Approximate values: calculated results with some random noise added.

For an a-Ti₀.₇Si₀.₃O₁.₂₂N₀.₅₂ gate dielectric on germanium (remark: a learned potential made the glass; this method failed its lab check), approximate r2SCAN with hybrid band edges gives the hole barrier as 2.7 eV.
Note on the In₀.₁₈₇₅Al₀.₁₂₅Ga₀.₆₈₇₅N–AlGaN (Al fraction 0.1875) heterointerface on a (0001) ZnO substrate: electron barrier from the first layer into the second with approximate HSE06 + SOC is about 0.63 eV.
Within approximate r²SCAN, the segregation energy (from the interior of In0.5Al0.5As) for substitutional Te on the As site at the In₀.₅Al₀.₅As/In₀.₅Ga₀.₅As(001) interface (incorporated dose: 0.72x10^14 at/cm2) comes to about -0.3 eV.
For Sb in a void of the film (site 2, with 4 Zr and 5 Si as neighbours) at a contact of amorphous Zr0.50Si0.50 on Si, sample 2, the segregation energy from the bulk expected from approximate r2SCAN (VASP, unrelaxed) is 1.7 eV.
Approximate r²SCAN transition level above valence band (+2/+1) for the (Mg_Hf + Ta_Hf) complex in monoclinic HZO (HfZrO₄) (Pc, atomically ordered alloy) (remark: the host may rearrange around Mg_Hf–Ta_Hf(+2); the host may rearrange around Mg_Hf–Ta_Hf(+1)): about -0.13 eV.
The unrelaxed work of separation that approximate r²SCAN assigns to largely disordered Pt3Lu on amorphous HfO2 with 4.5 O/nm² between them (remark: a learned potential made the glass) is 4.06 J/m².
With exchange and correlation described by approximate r²SCAN, the migration barrier (within the (0 0 1) plane) for B migration by the interstitial mechanism in La2O3 (P-3m1, hexagonal, charge +3) (remark: The lowest form's or the saddle's largest moves, in the smaller cell and then in HSE06, add up to over 0.8 Å, so HSE06's value is less sure) is about 0.74 eV.
